Machine-learning estimates for possibly hypothetical materials:

Calculations on Yb₂Si (P6̄2m) with ML-DFT-r2SCAN yield an rms Fermi velocity ⟨v_F²⟩^(1/2) of 1.33 ×10⁵ m/s.

With ML-r²SCAN+SOC, we obtain for K4As2O5 (Cm) a conduction band spin-splitting energy of 0.3 meV.

Calculations on InRh₂Nb₂Sb (I4̄2d) with ML-DFT-r2SCAN yield a Poisson's ratio of 0.323.

Calculations on PbSbO₂At (I4mm) with ML-r²SCAN shifted to the HSE06 gap+SOC yield a birefringence at 589 nm of 0.49.

With ML-DFT-r2SCAN, we obtain for RaTiGe₈Pd₆Pt₂ (P4/mmm) a reflectivity at 450 nm of 52.7 %.

Calculations on Pr₉In₆Ge₁₂Ir₁₂C₄ (P4/mmm) with ML-DFT-r2SCAN yield an elastic stiffness constant C13 of 83 GPa.

With ML-DFT-r2SCAN, we obtain for Bi₃Pt₄MnSr₂ (Pm) a ρλ figure of merit along the worst transport axis of 52 ×10⁻¹⁶ Ω m².

Calculations on P on Si's site in Sr7SiN6 (Pbcn) with ML-r²SCAN with HSE06 band edges (remark: further charges may be stable) yield a (+1/0) defect level below the bottom of the conduction band of 0.00 eV.

Calculations on Ni₅LaP₃ (Cmcm) with ML-DFT-r2SCAN yield an unscreened intraband plasma energy of 2.64 eV.

With ML-DFT-HSE06, we obtain for the CaZnCoAs₂O₁₀(001) surface (P1̄) (from the bulk band edges) an E_vac − E_CBM of 5.64 eV.

Calculations on Ga₃NiCa (Cmcm) with ML-DFT-r2SCAN yield a visible light transmittance of a 10 nm film of 27.0 %.

With ML-DFT-r2SCAN, we obtain for Ba2Mg4Zn3Sn6 (Pmm2) a reflectivity at 650 nm of 55.0 %.